Surrogate-model predictions

formula & space group & case & method & result \\
\hline
monoclinic ZrO₂ & - & P–Fe complex (P_Zr–Feᵢ) & ML-DFT-HSE06 & complex binding energy for Fermi level at the host's own trapped hole's level (positive means attraction) 0.2 eV \\
fluorite CaF₂ & - & Cl–Li complex (Cl_F–Liᵢ) & ML-predicted DFT-HSE06 & complex binding energy for (Cl_F-Liᵢ)³⁺ from Cl_F²⁺ + Liᵢ⁺ (positive means attraction) -0.66 eV \\
4H-SiC & - & Ti–Be complex (Ti_Si–Beᵢ) & estimated DFT-HSE06 & complex binding energy for (Ti_Si-Beᵢ)⁰ from Ti_Si⁰ + Beᵢ⁰ (positive means attraction) 0.79 eV \\
monoclinic HfO2 & P21/c & Al on Hf's site next to interstitial N & ML-estimated DFT-HSE06 & complex binding energy for neutral pair from neutral constituents (positive means attraction) 3.05 eV \\
zinc-blende InP & F4̄3m & F–vacancy complex (F_P–V_In) & surrogate DFT-HSE06 & complex binding energy for E_F at the CBM (positive means attraction) 2.16 eV \\
hexagonal La2O3 & P-3m1 & vacancy of O next to interstitial Be & surrogate DFT-HSE06 & complex binding energy for (V_O-Beᵢ)⁴⁺ from V_O²⁺ + Beᵢ²⁺ (positive means attraction) -0.48 eV \\
alpha-Al₂O₃ & - & Cu–F complex (Cuᵢ–Fᵢ) & estimated DFT-HSE06 & complex binding energy for (Cuᵢ-Fᵢ)³⁺ from Cuᵢ³⁺ + Fᵢ⁰ (positive means attraction) 0.31 eV \\
α-GaN & - & Nb–vacancy complex (Nb_Ga–V_N) & ML-predicted DFT-HSE06 & complex binding energy for (Nb_Ga-V_N)⁻ from Nb_Ga⁰ + V_N⁻ (positive means attraction) 2 eV \\